Estimates, from a fitted model

# ML-estimated thermal conductivity κ [W/(m K)]; ML-estimated coefficient of thermal expansion [10⁻⁶/K]; ML-estimated formation enthalpy [eV/atom]
Cs0.8Cd0.32Zn1.28Se2, 0.69, 19.6, -1.04
CrVTe3, 1.60, 12.1, -0.45
CeGaAs2, 2.86, 11.0, -0.99
Mg2Ge0.7Si0.3, 3.88, 14.1, -0.33
CdCl, 1.27, 39.7, -0.98
KRb6Mn3AgSe7, 0.70, 25.8, -1.17
CeZr4Sb12, 4.20, 12.5, -0.67
BaNi2, 11.0, 14.7, -0.06
Cu0.34Li0.34Ag0.3InTe2, 1.10, 9.7, -0.43
Te2GeCu, 3.81, 10.2, -0.13
CoF (#216), 14.8, 12.9, -1.55
NaMnTlTe3, 0.76, 24.3, -0.51
TiMnBi, 4.38, 15.1, -0.20
Pr6CoBi2, 1.32, 13.9, -0.57
Ir0.9Sn0.1O2, 61, 4.7, -0.93
Ce3MnSb5 (#193), 2.23, 15.8, -0.99